crystal	symmetry	system	theory	result
GdGeIn	P-62m	(11-21) surface plane	ML-RPBE	RPBE adsorption energy of CH<sub>3</sub> 0.61 eV
BaPtSn	Pnma	(101) surface plane	ML-RPBE	adsorption energy of atomic oxygen at the GGA-RPBE level -0.43 eV
Ti5O3N4	C2/m	(001) surface	ML-RPBE	adsorption energy of atomic hydrogen at the GGA-RPBE level -0.22 eV
Al<sub>5</sub>Co<sub>2</sub>	P6<sub>3</sub>/mmc	(0001) surface plane	ML-RPBE	RPBE adsorption energy of HCOO -2.62 eV
Co3Cd	P4/mmm	(001) surface	ML-RPBE	adsorption energy of atomic sulfur at the GGA-RPBE level -0.77 eV
Ca10Cd10Ge2Pd3O30	R3m	(0001) surface	an ML model of the study of adsorption in HSE06 (starting from r2SCAN's structures)	HSE06 adsorption energy of F 1.04 eV
CrTe<sub>2</sub>Tl	P-3m1	(0001) surface plane	an ML model of the study of adsorption in HSE06+D4 (starting from r2SCAN+rVV10's structures)	energy of adsorption of CO from the D4-corrected HSE06 hybrid functional -0.24 eV
Cu<sub>4</sub>MgSn<sub>2</sub>	I4/mcm	(101) surface plane	ML-RPBE	RPBE adsorption energy of CO -0.66 eV
SmCu2Ti2	P4/nmm	(112) surface	an ML model of the study of adsorption in HSE06+D4 (starting from r2SCAN's structures)	adsorption energy ΔE_H calculated with HSE06+D4 -1.27 eV
Bi2O2S	I4/mmm	(001) surface	ML-RPBE	RPBE adsorption energy of CH<sub>3</sub> 1.62 eV
ErHOSe	P2<sub>1</sub>3	(210) surface plane	an ML model of the study of adsorption in HSE06+D4 (starting from r2SCAN's structures)	adsorption energy ΔE_F calculated with HSE06+D4 -0.59 eV
AgAsCaS<sub>4</sub>	Cmcm	(010) surface plane	ML-r²SCAN	r²SCAN adsorption energy of COOH -0.03 eV